crystal, theory, remark, electron barrier [eV]
PdSn4/GaN (0001) contact, ML-r²SCAN with HSE06 band edges, this method failed a lab check, 1.00
Rh2Sb/InAlAs2 (001) contact, ML-r²SCAN with HSE06 band edges, this method failed a lab check, 0.65
YGa6/4H-SiC (0001) contact, ML-r²SCAN with HSE06 band edges, this method failed a lab check, 1.16
Pd2Ga/GaN (000-1) contact, ML-r²SCAN with HSE06 band edges, this method failed a lab check, 2.08
RhSb/GaN (10-10) contact, ML-r²SCAN with HSE06 band edges, this method failed a lab check, 1.30
VB2/AlN (10-10) contact, ML-r²SCAN with HSE06 band edges, this method failed a lab check, 2.62
ScAg on CdS(10-10), ML-r²SCAN with HSE06 band edges, this method failed a lab check, -0.04
AuAl2/AlN (10-10) contact, ML-r²SCAN with HSE06 band edges, this method failed a lab check, 2.61
TiIr on In2AsP(001), ML-r²SCAN with HSE06 band edges, this method failed a lab check, -0.12
GdB6/AlGaN2 (000-1) contact, ML-r²SCAN with HSE06 band edges, this method failed a lab check; 4f levels left out, 1.48
Au3In/AlGaN2 (000-1) contact, ML-r²SCAN with HSE06 band edges, this method failed a lab check, 2.89
YIr2/Si (110) contact, ML-r²SCAN with HSE06 band edges, this method failed a lab check, 0.54